## AgEu2PtO6 in R3
ML-r2SCAN results
solar absorptivity of the opaque material: 77.6 %